Machine-learning estimates, not calculations

cubic GaAs(110) deposited on orthorhombic TlI(111) by ML-estimated r2SCAN+rVV10 => work of separation (WoS) 0.5 J/m²
cubic ScF3(110) deposited on orthorhombic PdSe2(001) by ML-estimated r2SCAN+rVV10 => work of separation (WoS) 0.2 J/m²
Im-3m Cr(100) on Pnma NiSi(111) by ML-estimated r2SCAN+rVV10 => work of separation (WoS) 3.8 J/m²
hexagonal AlN(10-10) deposited on orthorhombic TlI(010) by ML-estimated r2SCAN+rVV10 => work of separation (WoS) 0.9 J/m²
rhombohedral Ni3S2(10-11) deposited on hexagonal YCu5(11-21) by ML-estimated r2SCAN+rVV10 => work of separation (WoS) 2.3 J/m²
cubic Ba3SnO(100) deposited on tetragonal BaSrTi2O6(110) [perovskite (100)] by ML-estimated r2SCAN+rVV10 (remark: this method failed a lab check: work of separation) => work of separation (WoS) 2.7 J/m²
tetragonal Cu2CdSiTe4(001) deposited on orthorhombic Ba2PdF6(100) by ML-estimated r2SCAN+rVV10 => work of separation (WoS) 0.5 J/m²
Ce(111)/YAlO3(001) interface by ML-estimated r2SCAN+rVV10 (remark: this method failed a lab check: a work of adhesion's change between two substrates) => interfacial cleavage energy 1.9 J/m²
P63/mmc Re(0001) on I4/mcm Nb5Si3(100) by ML-estimated r2SCAN+rVV10 => work of separation (WoS) 4.6 J/m²
Au(111)/ZrO2-ended BaZrO3(001) interface by ML-estimated r2SCAN+rVV10 (remark: this method failed a lab check: a work of adhesion's change between two substrates) => interfacial cleavage energy 0.9 J/m²
tetragonal TiAl3(112) deposited on NaTl-type LiGa(111) by ML-estimated r2SCAN+rVV10 => work of separation (WoS) 1.3 J/m²
tetragonal Nb5Si3(110) deposited on hexagonal NiAs(10-10) by ML-estimated r2SCAN+rVV10 => work of separation (WoS) 3.2 J/m²
fcc Pb(110) deposited on monoclinic TaS3(10-1) by ML-estimated r2SCAN+rVV10 => work of separation (WoS) 0.4 J/m²
orthorhombic RuB2(001) deposited on cubic LiBr(100) by ML-estimated r2SCAN+rVV10 (remark: this method failed a lab check: work of separation) => work of separation (WoS) 1 J/m²
bcc Na(100) deposited on L12 ThRh3(100) by ML-estimated r2SCAN+rVV10 => work of separation (WoS) 1.8 J/m²
Cu(111)/Hf-ended SrHfO3(101) interface by ML-estimated r2SCAN+rVV10 (remark: this method failed a lab check: a work of adhesion's change between two substrates) => interfacial cleavage energy 1.3 J/m²